Estimated by a model fitted to DFT

We ran estimated r2SCAN+rVV10 on the YMg(111)/CaHBr(001) interface (remark: this method failed a lab check: work of separation) and found that its work of separation is 0.39 J/m².

When a Ru(0001)/Ca-terminated CaZrO₃(010) stack is calculated with estimated r2SCAN+rVV10 (remark: this method failed a lab check: a work of adhesion's change between two substrates), the work of separation is 1.23 J/m².

When a NiAl(110)/W₂C(101) stack is calculated with estimated r2SCAN+rVV10 (remark: this method has passed no lab check, and failed one on pairs that react), the work of separation is 3.16 J/m².

When I4/mmm TiAl3(101) on Pbam Y4C5(010) is calculated with estimated r2SCAN+rVV10, the work of separation is 2.7 J/m².

When the NbAs(001)/NbRh₃(110) interface is calculated with estimated r2SCAN+rVV10, the work of separation is 4.75 J/m².

When the ZrOS(110)/ThO₂(110) interface is calculated with estimated r2SCAN+rVV10, the work of separation is 1.95 J/m².

When the HfB₁₂(110)/CoSi₂(110) interface is calculated with estimated r2SCAN+rVV10, the work of separation is 4.22 J/m².

When the Zr₉S₂(001)/BaS₃(001) interface is calculated with estimated r2SCAN+rVV10 (remark: this method failed a lab check: work of separation), the work of separation is 3.7 J/m².

When an Al(001)/LaGaO₃(100) stack is calculated with estimated r2SCAN+rVV10 (remark: this method failed a lab check: a work of adhesion's change between two substrates), the work of separation is 1.57 J/m².

When the TbHg(100)/cubic ZnS(100) interface is calculated with estimated r2SCAN+rVV10 (remark: this method failed a lab check: work of separation), the work of separation is 2.8 J/m².

We ran estimated r2SCAN+rVV10 on the LaSn₃(111)/SrTe(100) interface (remark: this method failed a lab check: work of separation) and found that its work of separation is 0.52 J/m².

When the Pd₃Sn(111)/RhSi(100) interface is calculated with estimated r2SCAN+rVV10, the work of separation is 2.81 J/m².

We ran estimated r2SCAN+rVV10 on the BaTe₂(100)/Ca₂Ge(100) interface and found that its work of separation is 1.5 J/m².

We ran estimated r2SCAN+rVV10 on Fd-3m NdPt2(110) on Cmce BaB2Se6(001) (remark: this method failed a lab check: work of separation) and found that its work of separation is 1.53 J/m².

When Fm-3m Co(100) on P212121 ZnO2H2(001) is calculated with estimated r2SCAN+rVV10 (remark: this method failed a lab check: work of separation), the work of separation is 1.42 J/m².

We ran estimated r2SCAN+rVV10 on the Ta(100)/HfRu(100) interface and found that its work of separation is 7.07 J/m².

We ran estimated r2SCAN+rVV10 on I-43d Sc4C3(100) on P4/nmm Ba2OTe(001) and found that its work of separation is 0.84 J/m².

When the NbIr₃(100)/CuInS₂(101) interface is calculated with estimated r2SCAN+rVV10 (remark: this method failed a lab check: work of separation), the work of separation is 2.55 J/m².

We ran estimated r2SCAN+rVV10 on the hexagonal Co(0001)/Mo(110) interface and found that its work of separation is 5.13 J/m².

When the PdCoO₂(011̄2)/LaZn(100) interface is calculated with estimated r2SCAN+rVV10, the work of separation is 3.28 J/m².

When Fm-3m CaF2(111) on P-3m1 Nd2O3(01-11) is calculated with estimated r2SCAN+rVV10, the work of separation is 1.08 J/m².

We ran estimated r2SCAN+rVV10 on the Cu₃Al(100)/YAg(111) interface and found that its work of separation is 2.58 J/m².

When the NbRh₃(110)/MnBi(101̄0) interface is calculated with estimated r2SCAN+rVV10, the work of separation is 2.99 J/m².

When the IrGe(101)/MgB₄(100) interface is calculated with estimated r2SCAN+rVV10 (remark: this method failed a lab check: work of separation), the work of separation is 2.18 J/m².